Estimates from a network trained on simulations for materials that may not exist (not calculations).

ML-DFT-r2SCAN run on crystalline NiRh on amorphous ZrO2 (remark: a learned potential made the glass) finished: unrelaxed interfacial separation energy per unit area = 1.50 J/m²
ML-DFT-r2SCAN run on Al3V/a-ZrO2 stack (remark: a learned potential made the glass) finished: unrelaxed interfacial separation energy per unit area = 1.94 J/m²
ML-DFT-r2SCAN run on crystalline PdRu on amorphous SiO2 (remark: a learned potential made the glass) finished: unrelaxed interfacial separation energy per unit area = 0.53 J/m²
ML-DFT-r2SCAN run on crystalline IrPd on amorphous ZrO2 (remark: a learned potential made the glass) finished: unrelaxed interfacial separation energy per unit area = 1.37 J/m²
ML-DFT-r2SCAN run on CaTi on amorphous Al2O3 (remark: a learned potential made the glass) finished: unrelaxed interfacial separation energy per unit area = 2.96 J/m²
ML-DFT-r2SCAN run on crystalline CuTiC2/a-Al2O3 stack (remark: a learned potential made the glass) finished: unrelaxed interfacial separation energy per unit area = 1.99 J/m²
ML-DFT-r2SCAN run on Ti3Au/a-Al2O3 stack (remark: a learned potential made the glass) finished: unrelaxed interfacial separation energy per unit area = 2.87 J/m²
ML-DFT-r2SCAN run on crystalline Mo3AlC4/a-HfO2 stack (remark: a learned potential made the glass) finished: unrelaxed interfacial separation energy per unit area = 1.96 J/m²
ML-DFT-r2SCAN run on crystalline AlTc on amorphous ZrO2 (remark: a learned potential made the glass) finished: unrelaxed interfacial separation energy per unit area = 2.59 J/m²
ML-DFT-r2SCAN run on crystalline VN on amorphous HfO2 (remark: a learned potential made the glass) finished: unrelaxed interfacial separation energy per unit area = 1.80 J/m²
ML-DFT-r2SCAN run on largely disordered Lu/a-HfSiO4 stack (remark: a learned potential made the glass) finished: unrelaxed interfacial separation energy per unit area = 4.14 J/m²
ML-DFT-r2SCAN run on Pt3Ta on amorphous HfSiO4 (remark: a learned potential made the glass) finished: unrelaxed interfacial separation energy per unit area = 1.09 J/m²
ML-DFT-r2SCAN run on Ir3N/a-ZrO2 stack (remark: a learned potential made the glass) finished: unrelaxed interfacial separation energy per unit area = 1.94 J/m²
ML-DFT-r2SCAN run on largely disordered SiPt on amorphous Al2O3 (remark: a learned potential made the glass) finished: unrelaxed interfacial separation energy per unit area = 1.85 J/m²
ML-DFT-r2SCAN run on crystalline W3Rh on amorphous Al2O3 (remark: a learned potential made the glass) finished: unrelaxed interfacial separation energy per unit area = 2.47 J/m²
ML-DFT-r2SCAN run on PbMo/a-ZrO2 stack (remark: a learned potential made the glass) finished: unrelaxed interfacial separation energy per unit area = 0.35 J/m²
ML-DFT-r2SCAN run on crystalline W3Tl/a-HfO2 stack, interfacial oxygen 2 nm⁻² (remark: a learned potential made the glass) finished: unrelaxed interfacial separation energy per unit area = 2.42 J/m²
ML-DFT-r2SCAN run on largely disordered Hf3Be on amorphous HfO2 with 4.5 O/nm² between them (remark: a learned potential made the glass) finished: unrelaxed interfacial separation energy per unit area = 3.63 J/m²
ML-DFT-r2SCAN run on crystalline HfMoC2/a-HfSiO4 stack (remark: a learned potential made the glass) finished: unrelaxed interfacial separation energy per unit area = 1.29 J/m²
ML-DFT-r2SCAN run on Mn3Ti/a-HfO2 stack (remark: a learned potential made the glass) finished: unrelaxed interfacial separation energy per unit area = 3.48 J/m²
ML-DFT-r2SCAN run on Bi3Cd/a-HfO2 stack, interfacial oxygen 2 nm⁻² (remark: a learned potential made the glass) finished: unrelaxed interfacial separation energy per unit area = 1.54 J/m²
ML-DFT-r2SCAN run on crystalline MoVN2/a-ZrO2 stack, interfacial oxygen 7 nm⁻² (remark: a learned potential made the glass) finished: unrelaxed interfacial separation energy per unit area = 3.66 J/m²
ML-DFT-r2SCAN run on largely disordered Hf3Pd/a-ZrO2 stack, interfacial oxygen 7 nm⁻² (remark: a learned potential made the glass) finished: unrelaxed interfacial separation energy per unit area = 4.09 J/m²
ML-DFT-r2SCAN run on Cd3Bi/a-ZrO2 stack (remark: a learned potential made the glass) finished: unrelaxed interfacial separation energy per unit area = 0.45 J/m²
ML-DFT-r2SCAN run on MgTc on amorphous ZrO2 with 4.5 O/nm² between them (remark: a learned potential made the glass) finished: unrelaxed interfacial separation energy per unit area = 3.46 J/m²
ML-DFT-r2SCAN run on crystalline HfZr/a-Al2O3 stack (remark: a learned potential made the glass) finished: unrelaxed interfacial separation energy per unit area = 4.02 J/m²
ML-DFT-r2SCAN run on crystalline MoC on amorphous ZrO2 with 2 O/nm² between them (remark: a learned potential made the glass) finished: unrelaxed interfacial separation energy per unit area = 3.08 J/m²
ML-DFT-r2SCAN run on largely disordered Ti3Sc/a-Al2O3 stack (remark: a learned potential made the glass) finished: unrelaxed interfacial separation energy per unit area = 4.66 J/m²
ML-DFT-r2SCAN run on PtRu/a-HfSiO4 stack, interfacial oxygen 7 nm⁻² (remark: a learned potential made the glass) finished: unrelaxed interfacial separation energy per unit area = 1.07 J/m²
ML-DFT-r2SCAN run on BaRu/a-HfO2 stack (remark: a learned potential made the glass) finished: unrelaxed interfacial separation energy per unit area = 2.08 J/m²
ML-DFT-r2SCAN run on PtZr/a-Al2O3 stack, interfacial oxygen 2 nm⁻² (remark: a learned potential made the glass) finished: unrelaxed interfacial separation energy per unit area = 3.18 J/m²
ML-DFT-r2SCAN run on crystalline Hf3Ta/a-Al2O3 stack, interfacial oxygen 4.5 nm⁻² (remark: a learned potential made the glass) finished: unrelaxed interfacial separation energy per unit area = 2.79 J/m²